HfTiZnNiSi2 (P31m, no. 157), (0001) surface by ML-r2SCAN+rVV10 => surface energy per unit area 2.02 J m⁻²
V2CuSi2 (C2/m, no. 12), (3 1 0) surface by ML-r2SCAN+rVV10 => surface energy per unit area 2.24 J m⁻²
YRh2Sb2 (P4/nmm, no. 129), (1 0 1) surface by ML-r2SCAN => surface energy per unit area 0.96 J m⁻²
Fr2SbH (I4mm, no. 107), (1 1 0) surface by ML-r2SCAN+rVV10 => surface energy per unit area 0.20 J m⁻²
La4Co4Ga (C2/m, no. 12), (1 0 1) surface by ML-r2SCAN => surface energy per unit area 0.85 J m⁻²
Mn4GaGeC2 (P-6m2, no. 187), (0001) surface by ML-r2SCAN => surface energy per unit area 1.73 J m⁻²
LuZrN2 (R-3m, no. 166), (10-17) surface by ML-PBEsol => surface energy per unit area 2.08 J m⁻²
Hf3ZrC4 (Pm-3m), (100) surface by ML-r2SCAN => surface energy per unit area 1.83 J m⁻²